1. melt-quenched amorphous In0.67Si0.33O1.665: ML-DFT (r2SCAN) (remark: a learned potential made the glass) dielectric constant κ (static) 11.7
2. amorphous Ta35Zr22Ge21Zn22 oxide: ML-DFT (r2SCAN) (remark: a learned potential made the glass) dielectric constant κ (static) 16.0
3. melt-quenched amorphous B0.63Mg0.37O1.315: ML-DFT (r2SCAN) (remark: a learned potential made the glass) dielectric constant κ (static) 6.06
4. amorphous Sn50Si43Mg7 oxide: ML-DFT (r2SCAN) (remark: a learned potential made the glass) dielectric constant κ (static) 9.0
5. a-Sn21.1Ga7.6Hf4.2Si1.7O65.4: ML-DFT (r2SCAN) (remark: a learned potential made the glass) dielectric constant κ (static) 14.0
6. melt-quenched amorphous W0.57Sn0.25Ge0.1Zn0.08O2.49: ML-DFT (r2SCAN) (remark: a learned potential made the glass) dielectric constant κ (static) 10.4
7. melt-quenched amorphous B–N–H (45 at.% B, 13 at.% N and 42 at.% H, 2.021 g/cm3): ML-DFT (r2SCAN) (remark: a learned potential made the glass) dielectric constant κ (static) 7.19
8. melt-quenched amorphous Lu0.62Hf0.38O1.69: ML-DFT (r2SCAN) (remark: a learned potential made the glass) dielectric constant κ (static) 16.6
9. melt-quenched amorphous Zr0.63Ta0.25Nb0.12O2.185: ML-DFT (r2SCAN) (remark: a learned potential made the glass) dielectric constant κ (static) 22.6
10. melt-quenched amorphous Hf0.55Ta0.34Si0.11O2.17: ML-DFT (r2SCAN) (remark: a learned potential made the glass) dielectric constant κ (static) 16.2
11. melt-quenched amorphous Ta0.9Lu0.07Zr0.03O2.415: ML-DFT (r2SCAN) (remark: a learned potential made the glass) dielectric constant κ (static) 18.5
12. amorphous Al76Ca24 oxynitride with 82% N: ML-DFT (r2SCAN) (remark: a learned potential made the glass) dielectric constant κ (static) 11.4
13. melt-quenched amorphous Zr0.43Hf0.4Y0.17O1.915: ML-DFT (r2SCAN) (remark: a learned potential made the glass) dielectric constant κ (static) 21.3
14. melt-quenched amorphous Hf0.6Si0.3Al0.1O1.95: ML-DFT (r2SCAN) (remark: a learned potential made the glass) dielectric constant κ (static) 12.1
15. melt-quenched amorphous Y0.49B0.3Zr0.21O1.605: ML-DFT (r2SCAN) (remark: a learned potential made the glass) dielectric constant κ (static) 15.8
16. melt-quenched amorphous TiGaOxNy (Ti:Ga = 70:30, O:N = 93:7): ML-DFT (r2SCAN) (remark: a learned potential made the glass) dielectric constant κ (static) 24.4
17. melt-quenched amorphous Al0.94Y0.04Hf0.02O1.51: ML-DFT (r2SCAN) (remark: a learned potential made the glass) dielectric constant κ (static) 9.1
18. amorphous Zr73Sr20Hf7 oxide: ML-DFT (r2SCAN) (remark: a learned potential made the glass) dielectric constant κ (static) 20.7
19. amorphous Ge34As19Se22S25: ML-DFT (r2SCAN) (remark: a learned potential made the glass) dielectric constant κ (static) 12.6
20. melt-quenched amorphous Y0.55Si0.31Ti0.14O1.725: ML-DFT (r2SCAN) (remark: a learned potential made the glass) dielectric constant κ (static) 14.5
21. amorphous Si83Ga17 oxynitride with 80% N: ML-DFT (r2SCAN) (remark: a learned potential made the glass) dielectric constant κ (static) 8.6
22. amorphous Sb84Lu16 oxide: ML-DFT (r2SCAN) (remark: a learned potential made the glass) dielectric constant κ (static) 14.5
23. melt-quenched amorphous In0.7Y0.11Zr0.1Sn0.09O1.595: ML-DFT (r2SCAN) (remark: a learned potential made the glass) dielectric constant κ (static) 17.2
24. melt-quenched amorphous carbon-hydrogen (60 at.% C and 40 at.% H, 2.738 g/cm3): ML-DFT (r2SCAN) (remark: a learned potential made the glass) dielectric constant κ (static) 8.3